Calculated results with some random noise added

Crystal  Symmetry  Case  Method  Remark  Result
W  Im-3m  vacancy-mediated Nb diffusion, bcc, on W's site, paired with a vacancy of W  approximate r2SCAN  -  migration barrier (in all three dimensions) 1.59 eV
ZrSiO4  -  +2 state of interstitial Ru, zircon-type  approximate HSE06  At the highest saddle the closed shell isn't the lowest electronic state; If the spin changes on the way, to 2 unpaired electrons, the barrier in r2SCAN could be as low as 1.82 eV; If the spin changes on the way, to 2 unpaired electrons, the barrier in HSE06 could be as low as 1.93 eV  activation energy for migration (along [0 0 1]) 2.44 eV